Surrogate-model predictions

| compound | case | functional | remark | trap level Et − Ev (3+/2+) [eV] |
|---|---|---|---|---|
| monoclinic hafnium oxide | Cd at the Hf position complexed with an interstitial vanadium atom | ML-predicted HSE06 | shallow levels aren't counted | 0.3 |